Estimated by a model fitted to DFT

## ordered Hf₀.₅Zr₀.₅O₂ (space group Pc), nearest-neighbor As_O–Ag_Hf pair, atomically ordered alloy
ML-predicted hybrid DFT (HSE06) results
binding energy (positive if they attract) (Ag_Hf(-3) + As_O(-1) → Ag_Hf–As_O(-4)): 0.03 eV

## h-BN (space group P63/mmc), B on N's site next to Cl on N's site
ML-estimated hybrid DFT (HSE06) results
binding energy (positive if they attract) (B_N(-1) + Cl_N(+1) → B_N–Cl_N(0)): 3.04 eV

## bixbyite Sc₂O₃, nearest-neighbor Sb_Sc–In_Sc pair
ML-predicted hybrid DFT (HSE06) results
binding energy (positive if they attract) (Fermi level at the conduction band's bottom): -0.39 eV

## anatase (TiO₂), nearest-neighbor In_Ti–Ge_Ti pair
ML-hybrid DFT (HSE06) results
binding energy (positive if they attract) (Ge_Ti(0) + In_Ti(-1) → Ge_Ti–In_Ti(-1)): 0.04 eV

## diamond-cubic Ge (space group Fd-3m), B on Ge's site next to interstitial Co
estimated hybrid DFT (HSE06) results
binding energy (positive if they attract) (between neutral defects): 1.14 eV

## wurtzite ZnO, nearest-neighbor P_Zn–Mo_Zn pair
ML-hybrid DFT (HSE06) results
binding energy (positive if they attract) (Mo_Zn(+1) + P_Zn(+1) → Mo_Zn–P_Zn(+2)): -0.12 eV

## rock-salt MgO, nearest-neighbor Cᵢ–Lu_Mg pair
surrogate hybrid DFT (HSE06) results
binding energy (positive if they attract) (Lu_Mg(+1) + C_i(+4) → Lu_Mg–C_i(+5)): -2.1 eV

## bixbyite In2O3 (space group Ia-3), Ba on In's site next to Sc on In's site
surrogate hybrid DFT (HSE06) results
binding energy (positive if they attract) (Fermi level at the host's own trapped hole's level): 0.21 eV

## 4H-SiC, nearest-neighbor Ti_C–C_Si pair
surrogate hybrid DFT (HSE06) results
binding energy (positive if they attract) (C_Si(0) + Ti_C(-1) → C_Si–Ti_C(-1)): 2.11 eV

## CuAu-I ordered In₀.₅Ga₀.₅As, nearest-neighbor Y_In–P_Ga pair, atomically ordered alloy
surrogate hybrid DFT (HSE06) results
binding energy (positive if they attract) (P_Ga(+2) + Y_In(0) → P_Ga–Y_In(+2)): 0.08 eV

## diamond cubic Si (space group Fd3̄m), nearest-neighbor Feᵢ–V_Si pair
ML-predicted hybrid DFT (HSE06) results
binding energy (positive if they attract) (between neutral defects): 2.13 eV

## baddeleyite-type HfO₂, nearest-neighbor Cu_Hf–C_O pair
ML-estimated hybrid DFT (HSE06) results
binding energy (positive if they attract) (C_O(-2) + Cu_Hf(-3) → C_O–Cu_Hf(-5)): -1.12 eV

## cubic diamond (C), nearest-neighbor Oᵢ–Sr_C pair
ML-hybrid DFT (HSE06) results
binding energy (positive if they attract) (Sr_C(0) + O_i(0) → Sr_C–O_i(0)): 3.69 eV

## InGaZnO₄ (space group P2/m), nearest-neighbor Beᵢ–V_Zn pair, atomically ordered alloy
surrogate hybrid DFT (HSE06) results
binding energy (positive if they attract) (v_Zn(0) + Be_i(+2) → v_Zn–Be_i(+2)): 1.77 eV

## α-quartz SiO₂, nearest-neighbor Feᵢ–Na_Si pair
ML-predicted hybrid DFT (HSE06) results
binding energy (positive if they attract) (Fermi level at the conduction band's bottom): 0.89 eV

## monoclinic ZrO2 (space group P21/c), S on O's site next to Ti on Zr's site
ML-estimated hybrid DFT (HSE06) results
binding energy (positive if they attract) (between neutral defects): 0.64 eV

## beta-Ga₂O₃, nearest-neighbor Sb_Ga–Ca_Ga pair
estimated hybrid DFT (HSE06) results
binding energy (positive if they attract) (Ca_Ga(-1) + Sb_Ga(0) → Ca_Ga–Sb_Ga(-1)): 0.13 eV

## zinc-blende GaAs (space group F4̄3m), nearest-neighbor Si_Ga–Cl_As pair
estimated hybrid DFT (HSE06) results
binding energy (positive if they attract) (Cl_As(+2) + Si_Ga(+1) → Cl_As–Si_Ga(+3)): -0.8 eV

## zinc-blende BAs, nearest-neighbor Li_B–K_B pair
ML-estimated hybrid DFT (HSE06) results
binding energy (positive if they attract) (K_B(0) + Li_B(-1) → K_B–Li_B(-1)): 1.03 eV

## 2H-MoS₂, nearest-neighbor Kᵢ–Ga_Mo pair
estimated hybrid DFT (HSE06) results
binding energy (positive if they attract) (between neutral defects): 1.94 eV

## wurtzite AlN (space group P6₃mc), nearest-neighbor Liᵢ–V_Al pair
estimated hybrid DFT (HSE06) results
binding energy (positive if they attract) (v_Al(-1) + Li_i(+1) → v_Al–Li_i(0)): 2.45 eV

## beta-Si₃N₄, nearest-neighbor Ti_Si–Ti_Si pair
ML-predicted hybrid DFT (HSE06) results
binding energy (positive if they attract) (between neutral defects): 0.09 eV

## cubic Y2O3 (space group Ia-3), Ca on Y's site next to In on Y's site
ML-predicted hybrid DFT (HSE06) results
binding energy (positive if they attract) (Ca_Y(-1) + In_Y(-2) → Ca_Y–In_Y(-3)): -0.42 eV

## Si₂N₂O (space group Cmc2₁), interstitial vanadium next to substitutional Te on the O site
ML-estimated hybrid DFT (HSE06) results
binding energy (positive if they attract) (Te_O(0) + vanadium_i(-1) → Te_O–vanadium_i(-1)): 1.27 eV